Na4Bi2O5 [Pnna]; ML-r²SCAN; ion-clamped dielectric constant (r²SCAN): 3.62
rhombohedral BTe [No. 166]; ML-r²SCAN; ion-clamped dielectric constant (r²SCAN): 8.6
WSeS [P-6m2]; ML-r²SCAN and r²SCAN+rVV10; electronic contribution to the dielectric constant: 11.4
tetragonal YCuS2 [No. 113]; ML-HSE06; electronic contribution to the dielectric constant: 6.66